Estimates, from a fitted model

Columns: ML-estimated bandgap [eV]; ML-estimated characteristic Debye temperature [K]; ML-estimated coefficient of thermal conductivity [W/(m K)]; ML-estimated volume per atom [Å³ per atom]; ML-estimated high-frequency permittivity
Sr0.95Cd0.05HgGeSe4, 2.32, 180, 0.53, 28, 6.7
EuAg2SnSe4, 1.53, 160, 0.53, 26, 8.4
Na3GaH6 (sodium gallium hydride), 4.26, 380, 2.27, 12.7, 3.01
Zr0.94Ti0.06Tl2SnSe4, 0.92, 160, 0.499, 28, 11.7
ZnSnO2 (zinc tin oxide), 2.35, 280, 3.64, 15.4, 5.3
Rb2TeI2Br4, 1.67, 120, 0.444, 38, 5.01
AgTe2In3Bi2, 0.13, 140, 0.61, 30, 18.3
Na0.4Rb0.6GdO2 (sodium rubidium gadolinium oxide), 5.21, 350, 2.47, 16.4, 3.58
Bi1.58In0.42Se3, 0.58, 170, 0.55, 28, 17.5
Ag0.23Rb0.77AsS2, 2.16, 180, 0.63, 28, 5.1
CaGd2Te4 (calcium gadolinium telluride), 1.39, 180, 1.16, 34, 8.4
Rb2HPb4Br10Cl, 3.27, 120, 0.269, 31, 4.31
Cu2HgSn0.5Ge0.5S4, 1.14, 250, 1.22, 20, 8.5
P-1 K0.8BaLi0.2BO3, 5.31, 310, 1.44, 15.3, 2.81
TiCo0.6Fe0.4O3 (titanium cobalt iron oxide), 1.71, 530, 2.94, 10.5, 5.3
Sr1.95Ca0.05ZnWO6, 3.64, 370, 2.53, 12.5, 4.25